# Machine-learning estimates for materials that may not exist (not simulated directly)

ML-HSE06+SOC run on In0.25Ga0.75As0.1875Sb0.8125/Zn0.5Hg0.5Te (substrate: Hg0.5625Cd0.4375Te(001)) (remark: this method failed a lab check) finished: conduction band offset ΔEc (positive if lower in the first layer) = 0.27 eV
ML-r2SCAN+rVV10 with HSE06 band edges run on SrIn2P2(0001) [P6_3/mmc] covered by TiSe2(0001) [P-3m1] (remark: this method failed a lab check) finished: Schottky barrier Φn = 0.84 eV
ML-r2SCAN+rVV10 with HSE06 band edges run on F-43m ScPtSb(100) on Fd-3m Si(110), fit 2 finished: valence band offset ΔEv (positive if lower in the substrate) = 0.63 eV
an ML model of a learned potential run on amorphous Ga16Si7Te77 finished: density (d) = 5.21 g/cm³
ML-r2SCAN+U run on LiCaCrF6 [P-31c] finished: electron band mass = 26.2 m₀
ML-DFT (r2SCAN) run on Hf6Zr9Sc3N20 [P2] finished: estimated band-gap energy = 0.00 eV
ML-r2SCANh run on BiCuGe2S6 [C2/c] finished: ε_inf = 7.27
ML-DFT (r2SCAN) run on C15 YAl2, (2 1 0) facet finished: work function φ = 3.56 eV